Approximate values from a learned model (not simulated directly)

1. rhombohedral RbPrSe₂(101̄4)/rhombohedral ZnSnF₆(011̄2) heterojunction: ML-r²SCAN+rVV10 with HSE06 band edges (remark: 4f levels left out) valence band offset (film relative to the substrate) 5.57 eV
2. Sr2CaF6 (space group P3112), (2-1-13) surface, from the bulk band edges: ML-HSE06 ionization potential 9.63 eV
3. Ta₈SiNiC₇ (001) surface (space group Cmcm): ML-RPBE ΔE_OH* (RPBE) -0.61 eV
4. Rb₁₂Sr₄Pu₇UO₃₆ (space group P1̄), Rb vacancy hopping, ion charge: 2, path: the easiest: ML-HSE06 on a learned potential's paths migration barrier Em 0.96 eV